Rough figures, taken from calculations and perturbed at random

[approximate r2SCAN] β-Ga2O3, interstitial C atom, q = +4: migration energy (along [0 1 0]) = 1.07 eV
[approximate r2SCAN] bulk 2H-WSe2, interstitial Pd atom [0]: diffusion barrier (within the (0 0 1) plane) = 1.04 eV
[approximate r2SCAN] zinc-blende ZnTe, W_int in charge state 0, unpaired electrons: 4 (remark: The search reached its limit of time before it had tried every likely hop, so a lower path is likelier than usual): kinetic barrier to long-range diffusion (in all three dimensions) = 1.08 eV
[approximate r2SCAN] InP in F-43m, Hf migration by the vacancy mechanism, zinc-blende, on In's site, paired with a vacancy of In, charge -2: energy barrier for diffusion (excluding formation) (in all three dimensions) = 1.49 eV
[approximate r2SCAN] anatase TiO2, Mo in interstitial configuration, q = +4 (remark: If the spin changes on the way, to 2 unpaired electrons, the barrier in r2SCAN could be as low as 1.45 eV; If the spin changes on the way, to 2 unpaired electrons, the barrier in HSE06 could be as low as 1.45 eV): diffusion barrier (in all three dimensions) = 1.64 eV